Source of all values: a machine-learned model estimating the named method's output, not calculations or measurements. Some random noise has been added.

The predicted dopant segregation energy for the Hf0.7Al0.3O1.59N0.18/SiGe (001) interface with interstitial Au (remark: an idealized interface; a learned potential made the glass), using ML-r2SCAN, is -1.1 eV.
We report the ML-HSE06 pair binding energy (neutral pair from neutral constituents, energy released on pairing) for the Au_Ge–Pd_Ge pair in zinc-blende Si0.5Ge0.5 (long-range-ordered alloy) as 0.0 eV.
For a system consisting of the Fe interstitial at an interface site in the vanadium disilicide/germanium (001) stack (remark: an idealized interface), the ML-r2SCAN segregation energy per atom (most stable interface position minus a position inside the semiconductor) is -3.29 eV.
Using ML-HSE06, we find that the pair binding energy for neutral pair from neutral constituents (> 0 is attractive) for substitutional chlorine complexed with substitutional lithium (Cl_Si–Li_Si) in silicon-I is about 3.6 eV.
The value we adopt for the ML-r2SCAN+rVV10 relaxed film-substrate work of separation of B-ended hafnium diboride (0001) (aluminium diboride type) covered first with a sheet density of 8.4e14 S atoms per cm² and then with aluminum (111) (remark: this method has passed no lab check, and failed one on pairs that react) is 1.6 J m-2.
Using ML-r2SCAN, we find that the segregation energy per dopant atom for Te at a site normally held by Si at the buried interface of palladium hydride-covered silicon (111) (remark: an idealized interface) is -1.8 eV.
The ML-HSE06 number for the binding energy (positive if they attract) (between neutral defects) of a defect pair of a Ca atom occupying a Si lattice site and a Br atom occupying a C lattice site in 3C-silicon carbide is 3.6 eV.
This section concerns an interstitial Hf atom sitting between the gold film and the germanium (111) surface (remark: an idealized interface), whose dopant segregation energy (best interface site relative to the semiconductor interior, negative if the interface is preferred) in ML-r2SCAN is -2.2 eV.
Our ML-r2SCAN+rVV10 estimate of the impurity-modified work of separation for iridium (001) on yttrium oxide (110) (bixbyite type) with O impurities at 1.4e15 cm⁻² trapped beneath the film (remark: this method failed a lab check: a work of adhesion's change between two substrates) is 1.22 J m-2.
Note on interstitial Co placed at the bismuth-on-germanium (001) interface (remark: an idealized interface): segregation energy per dopant atom with ML-r2SCAN is about -0.96 eV.
The predicted trap binding energy (last interstitial only, all species neutral, positive if trapped) for an extra B atom between lattice sites bound to a vacancy decorated with one Ga on adjacent substitutional sites in Si (elemental silicon), using ML-HSE06, is about 6.71 eV.
If you need the interfacial work of separation (both surfaces relaxed, impurity retained by the one that binds it more strongly) for lead (111) on Si-ended ruthenium monosilicide (111) (caesium chloride type) with S at a dose of 5.9e14 cm^-2 between them (remark: this method has passed no lab check, and failed one on pairs that react), ML-r2SCAN+rVV10 gives 0.6 J m-2.
ML-r2SCAN | an interstitial Zn atom in the interfacial region of scandium oxide/Si3Ge (001) (remark: an idealized interface; a learned potential made the glass) | segregation energy (negative when the best interface site is more stable than a site inside the semiconductor) | about -1.0 eV
